Machine-learning estimates, not calculations

compound & symmetry & case & functional & remark & result \\
\hline
ZrO2 & P21/c & Mn migration by the interstitial mechanism, monoclinic, charge +4 & surrogate r2SCAN & - & migration barrier 2.45 eV \\
C & Fd-3m & Cd migration by the vacancy mechanism, diamond-cubic, on C's site, paired with a vacancy of C, charge +2 & ML-HSE06 & - & migration barrier 8.56 eV \\
polar orthorhombic hafnium oxide & #29 & H at an interstitial site neighboring Ni at an interstitial site & surrogate HSE06 & - & Eb for H_i⁺ + Ni_i⁰ → (H_i-Ni_i)⁺ (positive = bound) 0.28 eV \\
c-silicon & - & B at a substitutional site neighboring Pd at a substitutional site & ML-predicted HSE06 & shallow levels aren't counted & charge-state transition level (0/+) referenced to the VBM 0.31 eV \\
alpha-alumina & #167 & O monovacancy neighboring Cr at an interstitial site & ML-predicted HSE06 & shallow levels aren't counted & charge-state transition level (−/0) referenced to the VBM 6.87 eV \\
ordered Hf0.5Zr0.5O2 & #7 & Cu incorporated on the Zr sublattice neighboring La incorporated on the Hf sublattice, long-range-ordered alloy & ML-predicted HSE06 & shallow levels aren't counted & charge-state transition level (+/2+) under the CBM 5.13 eV \\
wurtzite aluminum nitride & #186 & Mn incorporated on the Al sublattice neighboring O at an interstitial site & ML-HSE06 & - & Eb for Mn_Al²⁺ + O_i⁰ → (Mn_Al-O_i)²⁺ (positive = bound) 0.43 eV \\
monoclinic gallium oxide & - & B incorporated on the Ga sublattice neighboring Zr incorporated on the Ga sublattice & ML-HSE06 & - & Eb for Fermi level in the middle of the gap (positive = bound) 0.19 eV \\
4H-silicon carbide & - & Ga incorporated on the Si sublattice neighboring Ge incorporated on the C sublattice & surrogate HSE06 & - & Eb for Ga_Si⁻ + Ge_C⁰ → (Ga_Si-Ge_C)⁻ (positive = bound) -0.2 eV \\
bixbyite indium oxide & #206 & Hf incorporated on the In sublattice neighboring Re incorporated on the In sublattice & surrogate HSE06 & - & Eb for Fermi level at the conduction band minimum (positive = bound) -0.17 eV \\
lanthanum oxide (La2O3) & #164 & Ba hopping between interstitial positions, hexagonal, q = +2 & ML-HSE06 & - & migration barrier 1.31 eV \\
zinc-blende ZnS & F-43m & F on S's site next to Fe on Zn's site & ML-HSE06 & shallow levels aren't counted & charge-state transition level (+/2+) under the CBM 3.36 eV \\
gallium phosphide (GaP) & #216 & Sn hopping between interstitial positions, zinc-blende, q = +2 & ML-predicted r2SCAN & - & migration barrier 1.37 eV \\
InGaZnO4 & P2/m & As on O's site next to Si on Ga's site, an ordered alloy & ML-estimated HSE06 & - & Eb for Fermi level at the conduction band minimum (positive = bound) 0.61 eV \\